the Ba-Ca-Mg-Al compound BaCaMgAl (F$\bar{4}$3m) was studied in ML-r²SCAN, where its plasmonic quality −ε1/ε2 at 633 nm equals 0.24. Mn4FeGaC2 (P1) was studied in ML-r²SCAN, where its plasmonic quality −ε1/ε2 at 633 nm equals 0.00. Within ML-r²SCAN, La4Rh2Au5 (P2/m) is found to have a plasmonic quality −ε1/ε2 at 633 nm of 0.09. Pd5GeSb (P4/mmm) was studied in ML-r²SCAN, where its plasmonic quality −ε1/ε2 at 633 nm equals 0.31. Within ML-r²SCAN, the yttrium hafnium niobium nitride YHf$_5$Nb$_2$N$_9$ (C2/m) is found to have a plasmonic quality −ε1/ε2 at 633 nm of 1.06. Rh2Pt2Zn (C2/m) was studied in ML-r²SCAN, where its plasmonic quality −ε1/ε2 at 633 nm equals 0.60. Within ML-r²SCAN, the Sr-La-In-Ag compound Sr$_4$La$_6$In$_{15}$Ag$_{10}$ (C2/m) is found to have a plasmonic quality −ε1/ε2 at 633 nm of 0.27. Within ML-r²SCAN, the platinum silver silicide Pt$_5$AgSi (P4/mmm) is found to have a plasmonic quality −ε1/ε2 at 633 nm of 0.50.